According to ML-r2SCAN+U, Y$_{15}$Tl$_{2}$H$_{3}$F$_{35}$ (P2/m) (remark: without LO-TO splitting) has a highest phonon wavenumber at q = 0 (without LO–TO splitting) of 1127 1/cm.
According to ML-r2SCAN meta-GGA, BaClF (barium fluorochloride) (P4/nmm) has a mean κ$_{lat}$ at 300 K with no phonon–isotope scattering (r2SCAN phonon BTE) of 2.9 W m-1 K-1.
According to ML-r2SCAN+rVV10 with HSE06 band edges, Bi(0001) on KCl(001) (rock salt structure) has a barrier height Φ$_{Bn}$ of 3.3 eV.
According to ML-r2SCAN+rVV10 with HSE06 band edges, Pmn21 Cu2MgSiS4(110) on P43212 SiO2(001) has a band offset VBM(film) − VBM(substrate) of 3.5 eV.
According to ML-DFT (PBEsol), Rh$_{2}$Pd$_{3}$CuAl$_{6}$ (I4/mcm) has an incompressibility of 178 GPa.
According to ML-r2SCAN+rVV10 with HSE06 band edges, interstitial S in Cs2AgNbS4 (Fddd) (remark: further charges may be stable) has a donor level (+/0) above E$_{v}$ of 0.2 eV.
According to ML-r2SCAN meta-GGA, the (211) Cs$_{4}$PbU$_{3}$O$_{12}$ surface (Im$\bar{3}$m) has an ionization energy of 4.4 eV.
According to ML-DD-RSH-CAM, interstitial Si in Ba2Si5P8 (Pmn21) (remark: further charges may be stable) has a donor level (+/0) above E$_{v}$ of 1.1 eV.
At the ML-r2SCAN meta-GGA level, LaIrPuO$_{6}$ (P$\bar{3}$1c) shows a m$_{e}$* of 14 m_e.
According to ML-r2SCAN meta-GGA, SrCa$_{7}$Cu$_{8}$Ge$_{8}$ (P$\bar{4}$m2) has an incompressibility of 62 GPa.
At the ML-DFT (PBEsol) level, Ti5Cr5Rh4C3O3 (I-4) shows an electrical resistivity at 300 K of 121 uOhm cm.
According to ML-r2SCAN meta-GGA, Ti$_{2}$TaSn (Cmcm) has an enthalpy of formation of -0.3 eV/atom.
According to ML-r2SCAN meta-GGA, the (01$\bar{1}$1) facet of Dy$_{2}$O$_{2}$(TiN$_{2}$) (P$\bar{3}$m1) (remark: 4f levels left out) has an ionization energy of 4.4 eV.
At the ML-r2SCAN+D4 level, the (10$\bar{1}$) SrCaAg$_{2}$As$_{2}$ surface (P2$_{1}$) shows an ionization energy of 3.5 eV.
According to ML-r2SCAN+rVV10, ZrSiSe/1L MoS$_{2}$ has an ideal work of separation (unrelaxed) of 0.3 J/m^2.
According to ML-r2SCAN+rVV10, Si$_{2}$BP (I$\bar{4}$2d) has an estimated bandgap of 0.5 eV.
According to ML-r2SCAN meta-GGA, CaZn$_{6}$Sn$_{3}$Si (P$\bar{1}$) has a G-modulus of 26 GPa.
According to ML-rev-vdW-DF2, Th$_{2}$Te$_{2}$S (R$\bar{3}$m) has an estimated bandgap of 0.0 eV.
According to ML-RPBE, the (100) MgCu$_{4}$SiIr surface (P$\bar{4}$m2) has a ΔE_H (RPBE) of -0.5 eV.
At the ML-r2SCAN+U level, Fe$_{2}$CrVO$_{6}$ (R3) shows an estimated bandgap of 1.0 eV.
At the ML-r2SCAN meta-GGA level, LaCoCuP$_{2}$ (P3m1) shows a mean linear CTE at 300 K of 12 ppm/K.
According to ML-r2SCAN meta-GGA, AlAs(001) with a NiAl overlayer has an interfacial energy per unit area (γ$_{int}$) of 1.4 J/m^2.
At the ML-r2SCAN+rVV10 level, Fr$_{2}$V$_{2}$ZnSeO$_{9}$ (Ima2) shows a G-modulus of 19 GPa.
According to ML-HSE06 + SOC, AlAs0.6875Sb0.3125/In0.1875Al0.5Ga0.3125P on GaAs(001) (remark: this method failed a lab check) has a band offset VBM(first layer) − VBM(second layer) of 0.7 eV.
At the ML-r2SCAN+U level, the point defect Va$_\text{Li}$ (q = 0) in LaLiO$_{3}$ (R$\bar{3}$c) (at the Li-rich extreme) shows a formation enthalpy of 4.2 eV.
At the ML-HSE06 + SOC level, the In$_{0.5}$Ga$_{0.5}$As$_{0.0625}$Sb$_{0.9375}$–Al$_{0.4375}$Ga$_{0.5625}$As$_{0.3125}$Sb$_{0.6875}$ heterointerface, coherently strained to (001)-oriented In$_{0.125}$Al$_{0.875}$Sb (remark: this method failed a lab check) shows a band offset CBM(second layer) − CBM(first layer) of 0.3 eV.
At the ML-r2SCAN with hybrid band edges level, a Si channel with an a-Al$_{0.5}$Be$_{0.5}$O$_{1.07}$N$_{0.12}$ dielectric (remark: a learned potential made the glass; this method failed a lab check) shows a band offset CBM(insulator) − CBM(semiconductor) of 1.9 eV.
According to ML-r2SCAN+rVV10, La$_{4}$Sc$_{2}$Si$_{2}$Se$_{3}$S (C2/m) has an incompressibility of 75 GPa.
According to ML-r2SCAN+rVV10, FrTcF$_{6}$ (R$\bar{3}$m) has an incompressibility of 20 GPa.
According to ML-r2SCAN+rVV10 with HSE06 band edges, WS$_{2}$(0001) (P6$_{3}$/mmc)/AgIn$_{5}$Se$_{8}$(001) (P$\bar{4}$2m) has a band offset VBM(film) − VBM(substrate) of 0.4 eV.
According to ML-r2SCAN meta-GGA, RbSm2AgS4 (Cmcm) has an incompressibility of 52 GPa.
At the ML-r2SCAN meta-GGA level, PuNb2O8 (C2/m) shows an enthalpy of formation of -2.8 eV/atom.